A fitted model's guesses for real and hypothetical materials (not calculations).

With ML-r2SCAN meta-GGA, we obtain for amorphous Se52Ti48 oxide (remark: a learned potential made the glass) a predicted E_gap (incl. tail states) of 2.7 eV.
With ML-r2SCAN meta-GGA, we obtain for 66Y2O3–34Ta2O5 glass (mol%) (remark: a learned potential made the glass) a predicted E_gap (incl. tail states) of 4.0 eV.
Calculations on 73.4SiO2–21.5La2O3–5.1Sc2O3 glass (mol%) with ML-r2SCAN meta-GGA (remark: a learned potential made the glass) yield a predicted E_gap (incl. tail states) of 4.5 eV.
Calculations on amorphous Si39Zn34Ta27 oxide with ML-HSE06 hybrid DFT (remark: a learned potential made the glass) yield a predicted E_gap (incl. tail states) of 5.0 eV.
Calculations on Al0.59Si0.41O0.999N0.47 glass with ML-HSE06 hybrid DFT (remark: a learned potential made the glass) yield a predicted E_gap (incl. tail states) of 4.3 eV.
Calculations on Si0.92Sc0.08O1.193N0.511 glass with ML-HSE06 hybrid DFT (remark: a learned potential made the glass) yield a predicted E_gap (incl. tail states) of 4.4 eV.
With ML-r2SCAN+D3, we obtain for Ge30Se31Te39 glass (remark: a learned potential made the glass) a predicted E_g (without band tails) of 1.1 eV.
Calculations on Si18Ge64Te18 glass with ML-r2SCAN+D3 (remark: a learned potential made the glass) yield a predicted E_g (without band tails) of 1.3 eV.
Calculations on 71.8SiO2–28.2Sc2O3 glass (mol%) with ML-HSE06 hybrid DFT (remark: a learned potential made the glass) yield a predicted E_gap (incl. tail states) of 5.6 eV.
Calculations on Si0.65La0.27Ta0.08O1.531N0.249 glass with ML-HSE06 hybrid DFT (remark: a learned potential made the glass) yield a predicted E_gap (incl. tail states) of 4.6 eV.
With ML-r2SCAN meta-GGA, we obtain for Si0.47Sr0.41Ta0.12O1.023N0.418 glass (remark: a learned potential made the glass) a predicted E_gap (incl. tail states) of 3.1 eV.
With ML-r2SCAN+D3, we obtain for amorphous Si22Ga12Ge45As21 (remark: a learned potential made the glass) a predicted E_g (without band tails) of 1.5 eV.
Calculations on amorphous Si27Te67Se6 with ML-r2SCAN+D3 (remark: a learned potential made the glass) yield a predicted E_g (without band tails) of 1.3 eV.
Calculations on Ga32As10Ge9Se49 glass with ML-r2SCAN+D3 (remark: a learned potential made the glass) yield a predicted E_g (without band tails) of 1.8 eV.
With ML-HSE06 hybrid DFT, we obtain for Sb14Se86 glass (remark: a learned potential made the glass) a predicted E_g (without band tails) of 1.7 eV.
Calculations on Si0.55Mg0.37Y0.08O1.299N0.194 glass with ML-r2SCAN meta-GGA (remark: a learned potential made the glass) yield a predicted E_gap (incl. tail states) of 3.7 eV.